{"formula": "Zn", "sg": "Fd-3m", "case": "dilute Al solute", "xc": "ML-DFT-r2SCAN", "dissolution energy from the elemental solute [eV]": 0.1}
{"formula": "SrAs2O6", "sg": "No. 162", "xc": "ML-PBE0", "estimated energy band gap [eV]": 6.5}
{"formula": "Ag", "sg": "No. 194", "case": "dilute S impurity", "xc": "ML-DFT-r2SCAN", "dissolution energy from the elemental solute [eV]": 0.4}
{"formula": "film of RbAu (110) [Pm-3m] on PbS (100) [Fm-3m]", "xc": "ML-r²SCAN+rVV10 with HSE06 band edges", "valence band offset E_v(RbAu) − E_v(PbS) [eV]": 0.3}
{"formula": "Y2O2Se", "sg": "No. 139", "xc": "ML-r²SCAN+U and HSE06", "static dielectric constant": 21}
{"formula": "AlIn2CoO6", "sg": "No. 52", "case": "(Al_In + In_Al) defect complex, charge: 0", "xc": "ML-DFT-r2SCAN", "defect formation energy E_form of a closely spaced antisite pair [eV]": 1.0}
{"formula": "SmPd2Si (001)", "sg": "No. 62", "xc": "ML-DFT-r2SCAN", "E_ads(H) from r2SCAN [eV]": -0.6}
{"formula": "amorphous Ga29As7Sb5Te59", "xc": "ML-r²SCAN with HSE06's shift", "remark": "a learned potential made the glass; this method failed a lab check", "estimated Tauc gap energy E_T [eV]": 0.8}
{"formula": "Pb (001)/La2SiO5 (100) interface", "xc": "ML-r²SCAN+rVV10", "remark": "this method failed a lab check", "ideal work of separation [J/m²]": 0.5}
{"formula": "Li2NiAl (111)", "sg": "No. 216", "xc": "an ML model of the study of adsorption in HSE06 (starting from r²SCAN's structures)", "hydrogen adsorption energy calculated with the HSE06 hybrid functional [eV]": -0.7}
{"formula": "Fe3V2", "sg": "No. 191", "case": "neutral vanadium-site vacancy, V-rich conditions", "xc": "ML-DFT-r2SCAN", "defect formation enthalpy ΔH_f [eV]": 2.4}
{"formula": "CrB4 (100) [Pnnm] on top of Ba2ZrO4 (001) [I4/mmm]", "xc": "ML-r²SCAN+rVV10 with HSE06 band edges", "remark": "this method failed a lab check", "Schottky barrier Φ_n [eV]": 0.8}
{"formula": "ordered Hg0.5Zn0.5Se0.5S0.5", "sg": "No. 160", "xc": "ML-r²SCAN+rVV10", "average electron effective mass [m0]": 0.08}
{"formula": "I-42d CuInS2(101) on Cmc21 MoP2(111)", "xc": "ML-r²SCAN+rVV10", "remark": "this method failed a lab check", "ideal work of separation [J/m²]": 1.2}
{"formula": "Na2ZnGeS4", "sg": "I-4", "case": "Ge on Zn's site, in the growth that favours it most", "xc": "ML-r²SCAN with HSE06 band edges", "remark": "further charges may be stable", "formation energy ΔE_f with the Fermi level at the center of the bandgap [eV]": 0.9}
{"formula": "BaIrGa2", "sg": "No. 2", "xc": "ML-DFT-r2SCAN", "intrinsic resistivity at 300 K [μΩ cm]": 66}
{"formula": "TaWMoMn", "sg": "F-43m", "xc": "ML-DFT-r2SCAN", "enthalpy of formation [eV atom⁻¹]": 0.0}
{"formula": "FeNi6Rh (10-10)", "sg": "No. 187", "xc": "ML-DFT-r2SCAN", "DFT-r2SCAN OOH adsorption energy [eV]": 3.0}
{"formula": "V3Rh5 (100)", "sg": "No. 38", "xc": "ML-DFT-r2SCAN", "electron work function [eV]": 4.4}
{"formula": "Sr3Lu2Ru3S4O10", "sg": "P-1", "case": "at 300 K", "xc": "ML-DFT-r2SCAN", "isotopically pure κ_ph [W m-1 K-1]": 2.8}
{"formula": "GeSn4Se4S2", "sg": "No. 119", "xc": "ML-DFT-r2SCAN", "incompressibility [GPa]": 27}
{"formula": "TmSc3Al4Pd7 (311)", "sg": "No. 225", "xc": "ML-DFT-r2SCAN", "electron work function [eV]": 3.6}
{"formula": "Rb5Te", "sg": "No. 59", "xc": "ML-DFT-r2SCAN", "estimated energy band gap [eV]": 0.0}
{"formula": "Ba6HfO8", "sg": "No. 225", "xc": "ML-DFT-HSE06", "high-frequency relative permittivity": 3.4}